Task: estimate the ML-r2SCAN, quasi-harmonic to first order result for Ca2SiO4 (dicalcium silicate) (P2_1/c, no. 14).
Answer: r²SCAN orientation-averaged coefficient of linear thermal expansion at 300 K 11.5 ppm/K

Task: estimate the ML-r2SCAN, quasi-harmonic to first order result for BaAc2NpN5 (Immm).
Answer: r²SCAN orientation-averaged coefficient of linear thermal expansion at 300 K 10.1 ppm/K

Q: What does ML-r2SCAN, quasi-harmonic to first order give for Sr8KCs7P8Se32 (I2_13, no. 199)?
A: The r²SCAN orientation-averaged coefficient of linear thermal expansion at 300 K is 23.7 ppm/K.

Task: estimate the ML-r2SCAN, quasi-harmonic to first order result for holmium iron boride (HoFe2B2) (P2_1, no. 4).
Answer: r²SCAN orientation-averaged coefficient of linear thermal expansion at 300 K 7.2 ppm/K

Task: estimate the ML-r2SCAN, quasi-harmonic to first order result for platinum cadmium boride (Pt3CdB) (Pm-3m, no. 221).
Answer: r²SCAN orientation-averaged coefficient of linear thermal expansion at 300 K 11.3 ppm/K

Q: What does ML-r2SCAN, quasi-harmonic to first order give for Sc3Ti2Te7S3 (Pmn21)?
A: The r²SCAN orientation-averaged coefficient of linear thermal expansion at 300 K is 14.2 ppm/K.

Task: estimate the ML-r2SCAN, quasi-harmonic to first order result for zirconium oxide (Zr6O5) (C2/m, no. 12).
Answer: r²SCAN orientation-averaged coefficient of linear thermal expansion at 300 K 7.4 ppm/K

Q: What does ML-r2SCAN, quasi-harmonic to first order give for lanthanum tungsten oxide (La2WO6) (Pmn2_1, no. 31)?
A: The r²SCAN orientation-averaged coefficient of linear thermal expansion at 300 K is 7.4 ppm/K.

Q: What does ML-r2SCAN+rVV10 give for GeO (germanium monoxide) (P4/nmm, no. 129)?
A: The average linear thermal expansion coefficient at 300 K is 17.0 ppm/K.

Q: What does ML-DFT-r2SCAN give for tantalum beryllium zinc phosphide (TaBe3Zn5P15) (P2, no. 3)?
A: The average linear thermal expansion coefficient at 300 K is 6.0 ppm/K.

Task: estimate the ML-DFT-r2SCAN result for ZrAsSe (Immm, no. 71).
Answer: average linear thermal expansion coefficient at 300 K 10.3 ppm/K

Q: What does ML-DFT-r2SCAN give for LiSmMo2O8 (I-4)?
A: The average linear thermal expansion coefficient at 300 K is 12.8 ppm/K.

Q: What does ML-r2SCAN, quasi-harmonic to first order give for barium strontium germanide (Ba2SrGe2) (I-4m2, no. 119)?
A: The r²SCAN orientation-averaged coefficient of linear thermal expansion at 300 K is 17.0 ppm/K.

Q: What does ML-r2SCAN+rVV10, quasi-harmonic to first order give for intermetallic Li26CuBi9 (P6_3/mcm, no. 193)?
A: The r²SCAN orientation-averaged coefficient of linear thermal expansion at 300 K is 23.7 ppm/K.

Q: What does ML-r2SCAN, quasi-harmonic to first order give for barium radium gallium oxide (BaRa2Ga6O12) (P-6, no. 174)?
A: The r²SCAN orientation-averaged coefficient of linear thermal expansion at 300 K is 7.4 ppm/K.

Task: estimate the ML-r2SCAN, quasi-harmonic to first order result for AlInBeSiP4 (I-4, no. 82).
Answer: r²SCAN orientation-averaged coefficient of linear thermal expansion at 300 K 4.6 ppm/K

Q: What does ML-DFT-r2SCAN give for chromium bismuth selenide (Cr3Bi4Se) (P6_3/mmc, no. 194)?
A: The average linear thermal expansion coefficient at 300 K is 14.7 ppm/K.

Q: What does ML-DFT-r2SCAN give for SiRu (Pm-3m, no. 221)?
A: The average linear thermal expansion coefficient at 300 K is 8.1 ppm/K.

Q: What does ML-r2SCAN+rVV10 give for Ag2YBS4 (P1, no. 1)?
A: The average linear thermal expansion coefficient at 300 K is 10.9 ppm/K.

Q: What does ML-r2SCAN, quasi-harmonic to first order give for Sr2SiO4 (strontium orthosilicate) (Pnma, no. 62)?
A: The r²SCAN orientation-averaged coefficient of linear thermal expansion at 300 K is 7.7 ppm/K.

Task: estimate the ML-r2SCAN, quasi-harmonic to first order result for KSr3Nd3Si6O20 (Ama2).
Answer: r²SCAN orientation-averaged coefficient of linear thermal expansion at 300 K 7.8 ppm/K

Q: What does ML-r2SCAN, quasi-harmonic to first order give for ZrHf2GeO8 (I-42m, no. 121)?
A: The r²SCAN orientation-averaged coefficient of linear thermal expansion at 300 K is 6.5 ppm/K.

Task: estimate the ML-r2SCAN, quasi-harmonic to first order result for copper nickel vanadium oxide (CuNiV4O12) (C2, no. 5).
Answer: r²SCAN orientation-averaged coefficient of linear thermal expansion at 300 K 4.0 ppm/K

Task: estimate the ML-r2SCAN, quasi-harmonic to first order result for Mg4Ta2O9 (P-3c1).
Answer: r²SCAN orientation-averaged coefficient of linear thermal expansion at 300 K 8.2 ppm/K

Q: What does ML-DFT-r2SCAN give for lanthanum manganese indium carbide (La2Mn5In3C) (P31m, no. 157)?
A: The average linear thermal expansion coefficient at 300 K is 13.2 ppm/K.

Q: What does ML-r2SCAN, quasi-harmonic to first order give for NdB3O6 (neodymium metaborate) (Pbcn, no. 60)?
A: The r²SCAN orientation-averaged coefficient of linear thermal expansion at 300 K is 7.0 ppm/K.

Q: What does ML-r2SCAN, quasi-harmonic to first order give for rubidium strontium arsenide (RbSrAs) (F-43m, no. 216)?
A: The r²SCAN orientation-averaged coefficient of linear thermal expansion at 300 K is 17.0 ppm/K.

Q: What does ML-r2SCAN+U give for MnTiTe3O9 (P2_1/m, no. 11)?
A: The average linear thermal expansion coefficient at 300 K is 9.6 ppm/K.

Q: What does ML-r2SCAN, quasi-harmonic to first order give for aluminum osmium carbide (AlOs8C) (Pmn2_1, no. 31)?
A: The r²SCAN orientation-averaged coefficient of linear thermal expansion at 300 K is 5.7 ppm/K.

Task: estimate the ML-r2SCAN+U result for Co3Bi2O6 (Pmma, no. 51).
Answer: average linear thermal expansion coefficient at 300 K 9.6 ppm/K

Task: estimate the ML-r2SCAN, quasi-harmonic to first order result for Ag2ZnSiS4 (I-4).
Answer: r²SCAN orientation-averaged coefficient of linear thermal expansion at 300 K 7.6 ppm/K

Task: estimate the ML-r2SCAN, quasi-harmonic to first order result for Re2Mo3Ba3Li2O20 (I4_1/a, no. 88).
Answer: r²SCAN orientation-averaged coefficient of linear thermal expansion at 300 K 16.4 ppm/K